Estimates from a network trained on simulations for real and hypothetical materials (not calculations).

Q: What does ML-r2SCAN+rVV10 give for a neutral mercury vacancy (V$_{\mathrm{Hg}}$) in CaSi$_8$Hg$_{16}$As$_{32}$Pb$_7$ (P$\bar{4}$) (Hg-rich)?
A: The ΔE$_f$ is 0.77 eV.

Q: What does ML-r²SCAN give for a neutral iron vacancy (V$_{\mathrm{Fe}}$) in inverse Heusler Fe$_2$CoAl (Fe-rich)?
A: The ΔE$_f$ is 0.89 eV.

Q: What does ML-r2SCAN+rVV10 give for a neutral antimony vacancy (V$_{\mathrm{Sb}}$) in ScSb$_2$ (Cmce) (Sb-rich)?
A: The ΔE$_f$ is 0.83 eV.

Q: What does ML-r²SCAN give for a neutral palladium vacancy (V$_{\mathrm{Pd}}$) in La$_4$Pd$_3$Zn (R$\bar{3}$m) (Pd-rich)?
A: The ΔE$_f$ is 1.77 eV.

Q: What does ML-r²SCAN give for a neutral boron vacancy (V$_{\mathrm{B}}$) in TiB$_3$ (R$\bar{3}$m) (B-rich)?
A: The ΔE$_f$ is 1.59 eV.

Q: What does ML-r²SCAN give for a neutral nickel vacancy (V$_{\mathrm{Ni}}$) in LaNiAs (P6$_3$/mmc) (Ni-rich)?
A: The ΔE$_f$ is 0.20 eV.

Q: What does ML-r²SCAN give for a neutral selenium vacancy (V$_{\mathrm{Se}}$) in Ga$_3$HgSbSe$_4$S$_2$ (C2) (Se-rich)?
A: The ΔE$_f$ is 1.82 eV.

Task: estimate the ML-r2SCAN+rVV10 result for a neutral silver vacancy (V$_{\mathrm{Ag}}$) in AgSc$_3$Se$_5$ (C222$_1$) (Ag-rich).
Answer: ΔE$_f$ 0.31 eV

Q: What does ML-r²SCAN give for a neutral iron vacancy (V$_{\mathrm{Fe}}$) in Ti$_3$MnFe$_2$ (P4/mmm) (Fe-rich)?
A: The ΔE$_f$ is 1.62 eV.

Task: estimate the ML-r²SCAN result for a neutral carbon vacancy (V$_{\mathrm{C}}$) in Pd$_3$C$_2$ (C2/m) (C-rich).
Answer: ΔE$_f$ -0.03 eV

Task: estimate the ML-r²SCAN result for a neutral strontium vacancy (V$_{\mathrm{Sr}}$) in Sr$_2$RhTaO$_6$ (Fm$\bar{3}$m) (Sr-rich).
Answer: ΔE$_f$ 6.80 eV

Q: What does ML-r²SCAN give for a neutral sulfur vacancy (V$_{\mathrm{S}}$) in Ni$_2$P$_2$Se$_3$S$_3$ (P1) (S-rich)?
A: The ΔE$_f$ is 1.62 eV.